Approximate values from a learned model for real and hypothetical materials (not simulated directly):

We ran ML-hybrid DFT (HSE06) on SrZr₄(AsO₄)₆ (R3̄, no. 148) and found that its predicted band gap is 6.46 eV. We ran ML-hybrid DFT (HSE06) on CsPt3Si5Ga (P-3m1) and found that its predicted band gap is 0.00 eV. We ran ML-r2SCAN+rVV10 on a-Ge₀.₆₇Y₀.₁₂Hf₀.₁₁Ti₀.₁O₁.₉₄ (remark: a learned potential made the glass) and found that its tensile modulus is 74 GPa. We ran ML-r2SCAN+rVV10 on VS₃ in bilayer form (remark: this method failed a lab check) and found that its ideal work of separation is 0.343 J m⁻². We ran ML-HSE06 with spin–orbit coupling on the InₓGa₁₋ₓAs (x = 0.375)/GaAs₁₋ₓSbₓ (x = 0.4375) heterojunction (substrate: AlAs(110)) (remark: this method failed a lab check) and found that its conduction band lineup (second layer measured from the first layer) is 0.35 eV. When an Au₃Zn gate electrode on amorphous ZrO₂ is calculated with ML-DFT (r2SCAN) (remark: a learned potential made the glass; this method failed a lab check), the EWF is 4.37 eV. We ran ML-DFT (r2SCAN) on AlGeIn₆ (P4/mmm, no. 123) and found that its predicted band gap is 0.00 eV. When the interface between Pt(001) and CeO₂(111) (fluorite type) is calculated with ML-r2SCAN+rVV10 with HSE06 band edges, the n-type Schottky barrier is 0.96 eV. When Rb₆Na₄Te₂W₉C₃ (P6₃/mmc, no. 194) is calculated with ML-hybrid DFT (HSE06), the predicted band gap is 0.00 eV. When CdZnInOF5 (Pc) is calculated with ML-r2SCAN+rVV10, the average electron effective mass is 0.39 m₀. We ran ML-DFT (r2SCAN) on Pt at infinite dilution in W (Im3̄m, no. 229) and found that its enthalpy of solution from the pure element is 0.93 eV. We ran ML-DFT (r2SCAN) on Al at infinite dilution in fcc Cu and found that its enthalpy of solution from the pure element is -0.76 eV. When CaRhIr₂B₂ (Cmmm, no. 65) is calculated with ML-DFT (r2SCAN), the ΔEf is -0.63 eV/atom. When CsIr2Al9 (P6/mmm) is calculated with ML-DFT (r2SCAN), the shear modulus is 51 GPa. When Fm-3m LaBi(100) on F-43m SiGe(110) is calculated with ML-r2SCAN+rVV10 with HSE06 band edges (remark: this method failed a lab check), the n-type Schottky barrier is 0.73 eV. When RbNaCoMnSe3 (Cc) is calculated with ML-r2SCAN and PBEsol+U, the static k value is 10.7. When Li4Ti2V3O10 (P-1) is calculated with ML-r2SCAN+U, the predicted band gap is 0.49 eV. When Ra₄Sc₂S₇ (R3̄m, no. 166) is calculated with ML-r2SCAN+rVV10, the ΔEf is -2.27 eV/atom. When the ZnₓCd₁₋ₓS (x = 0.3125)/InₓGa₁₋ₓAs (x = 0.25) heterojunction (substrate: MgS₀.₄₅Se₀.₅₅(001)) is calculated with ML-HSE06 with spin–orbit coupling (remark: this method failed a lab check), the valence band lineup (first layer measured from the second layer) is -1.40 eV. We ran ML-hybrid DFT (HSE06) on MgNiV2O7 (C2) and found that its predicted band gap is 3.88 eV. We ran ML-DFT (r2SCAN) on nickel containing dissolved zinc at 500 kelvin and found that its ΔG_seg (bulk → GB) is -0.18 eV. When Cs₈Pt (310) (I4/m, no. 87) is calculated with ML-DFT (r2SCAN), the surface formation energy is 0.08 J m⁻². We ran ML-HSE06 with spin–orbit coupling on the Al₀.₉₃₇₅Ga₀.₀₆₂₅As₀.₆₂₅Sb₀.₃₇₅/ZnSe heterojunction (substrate: GaSb(001)) (remark: this method failed a lab check) and found that its valence band lineup (first layer measured from the second layer) is 0.68 eV. When Pr₄Nd₂Ti₃Co₃O₁₈ (P1̄, no. 2) (at 300 K) is calculated with ML-r2SCAN+U, the lattice thermal conductivity κ_pure of isotopically pure material is 3.4 W m-1 K-1.